Estimated by a model fitted to DFT

{"compound": "Fd-3m LuRh2(111) on Pnma BaCO3(100)", "method": "ML-estimated r²SCAN+rVV10", "remark": "this method failed a lab check: work of separation", "work of separation [J/m²]": 1.44}